Mn3Co20B6 (space group Fm-3m), vacancy-mediated Co self-diffusion, path: the easiest
functional: ML-r²SCAN on a learned potential's paths
migration energy: 1.72 eV

RuAs2(010)/YScO3(100) junction, coincidence cell 2
functional: ML-r²SCAN+rVV10
remark: this method failed a lab check
ideal work of separation: 1.10 J m-2

ZnS(001)/WRh3 interface
functional: ML-r2SCAN
interfacial energy γ: 1.46 J m-2

ZnGeAsP (space group Cc), Fe_Zn
functional: ML-HSE06
remark: further charges may be stable
ε(0/−) − E_v: 1.11 eV

Cu2BaSiS4 (space group I-42m), Ba_Si, in the growth environment that most promotes this defect
functional: ML-r²SCAN with HSE06 band edges
remark: further charges may be stable
energy of defect formation with the Fermi level at the gap centre: 3.47 eV

BaCu2S2 (space group I41/amd), K on Ba's site
functional: ML-r²SCAN+rVV10 with HSE06 band edges
remark: further charges may be stable
ε(0/−) − E_v: 0.14 eV

VFeB (151) surface (space group Cmcm)
functional: ML-r2SCAN
work function Φ: 4.08 eV

interface between Cu(001) and Ti-terminated CaTiO3(010)
functional: ML-r²SCAN+rVV10
remark: this method failed a lab check
ideal work of separation: 1.24 J m-2

ZnO (space group P6_3mc), Ba_Zn, in the growth environment that most promotes this defect
functional: ML-r²SCAN with HSE06 band edges
remark: further charges may be stable
energy of defect formation with the Fermi level at the gap centre: 2.14 eV

amorphous Cu36Ba32Y20Si12 oxide
functional: ML-r2SCAN
remark: a learned potential made the glass
static dielectric constant: 13.9

ZrxSn1−xO2 (x = 0.7)/GaN heterojunction
functional: ML-r²SCAN with hybrid band edges
remark: a learned potential made the glass; this method failed a lab check
CBM of Zr0.7Sn0.3O2 relative to GaN: 0.49 eV

a-Zn37W6.5O56.5
functional: ML-r²SCAN+rVV10
remark: a learned potential made the glass
mass density: 6.01 g/cc